Surrogate-model predictions for known or invented materials

Q: What does ML-HSE06+SOC give for AlAs0.75Sb0.25/GaAs0.875Sb0.125 on Ge(110) (remark: this method failed a lab check)?
A: The conduction band discontinuity ΔE_c (positive if higher in GaAs0.875Sb0.125) is 0.08 eV.

Task: estimate the ML-r2SCAN meta-GGA result for the (131) surface of WMo in Cmmm.
Answer: work function φ 4.21 eV

Q: What does ML-HSE06+SOC give for the Hg0.4375Cd0.5625S/Zn0.5625Cd0.3125Mg0.125Se heterojunction (substrate: InAs(001)) (remark: this method failed a lab check)?
A: The valence band discontinuity ΔE_v (positive if higher in Hg0.4375Cd0.5625S) is -0.15 eV.

Q: What does ML-r2SCAN meta-GGA give for MnCu2Ag in P-3m1?
A: The formation energy from the elements is 0.04 eV atom⁻¹.

Q: What does ML-r2SCAN+rVV10 give for amorphous lanthanum strontium zirconium titanium oxide (Sr/(La+Sr+Zr+Ti) = 0.16, Zr/(La+Sr+Zr+Ti) = 0.13, Ti/(La+Sr+Zr+Ti) = 0.04) (remark: a learned potential made the glass)?
A: The formation energy per atom (E_form) is -3.61 eV atom⁻¹.

Task: estimate the ML-r2SCAN+rVV10 on a learned potential's paths result for S migration by the vacancy mechanism in As2S3 in Pnma (charge: -2, path: the easiest).
Answer: activation energy for migration 0.62 eV

Q: What does an ML model of a learned potential give for amorphous As-Se-Te (41 at.% Se and 16 at.% Te, balance As)?
A: The mass density (ρ) is 4.56 g cm⁻³.

Task: estimate the ML-r2SCAN+rVV10 with HSE06 band edges result for Pm-3m NdHg(100) on Pn-3m SiC2N4(111) (remark: this method failed a lab check; 4f levels left out).
Answer: n-type SBH 1.66 eV

Q: What does ML-r2SCANh give for Ca3TeO4Br2 in P-1?
A: The clamped-ion dielectric permittivity ε(∞) is 3.26.

Q: What does ML-r2SCAN meta-GGA give for Pd3Ge (301) in Pnma?
A: The work function φ is 4.81 eV.

Q: What does ML-r2SCAN+rVV10 give for C8H14O2As2 in P-1?
A: The valence-band hole effective mass is 5.0 mₑ.

Q: What does ML-r2SCAN meta-GGA give for TbGa3 (10-10) in P63/mmc?
A: The work function φ is 3.32 eV.

Q: What does ML-r2SCAN+rVV10 give for ordered PbSe0.5S0.5 in R-3m?
A: The valence-band hole effective mass is 0.145 mₑ.

Task: estimate the ML-HSE06 hybrid DFT result for S on Cr's site in GaCr3S6 in I41/amd (remark: further charges may be stable).
Answer: charge-state transition level (+/0) referenced to the VBM 0.78 eV

Q: What does ML-r2SCAN meta-GGA give for Ru4Zr3 in I4/mmm?
A: The K_0 is 200 GPa.

Q: What does ML-r2SCAN+rVV10 with HSE06 band edges give for a Sb(01-12) contact to 1L-SnS2 (remark: this method failed a lab check)?
A: The n-type SBH is 0.23 eV.

Task: estimate the ML-r2SCAN+rVV10 with HSE06 band edges result for tetragonal SrMoO4(001)/orthorhombic Sc2Se3(001).
Answer: valence band discontinuity ΔE_v (positive if higher in SrMoO4) -3.60 eV

Q: What does ML-r2SCAN and r2SCAN+rVV10 give for RbTlAu2Se2 in Amm2?
A: The ε_s is 13.1.

Task: estimate the ML-r2SCAN meta-GGA result for Ca4Mg5Ga4 in I-4.
Answer: K_0 38.7 GPa

Q: What does ML-r2SCAN+rVV10 give for Fddd TiGe2(010) on P-3m1 ZrSe2(0001) (remark: this method failed a lab check)?
A: The interface separation energy is 0.47 J/m^2.

Q: What does ML-r2SCAN+rVV10 give for CsNaTiS3 in C2/c?
A: The isotope-pure κ_ph at T = 300 K, averaged over directions (BTE, r2SCAN) is 1.30 W/m·K.

Q: What does ML-r2SCAN meta-GGA give for LiScMo2O8 in P-3m1?
A: The valence-band hole effective mass is 3.18 mₑ.

Task: estimate the ML-r2SCAN with HSE06 band edges result for Zr3Au deposited on c-BN(110) (remark: this method failed a lab check).
Answer: n-type SBH 3.12 eV

Task: estimate the ML-r2SCAN meta-GGA result for amorphous Co-B-Nb (21 at.% B and 8 at.% Nb, balance Co) (remark: a learned potential made the glass).
Answer: mass density (ρ) 8.39 g cm⁻³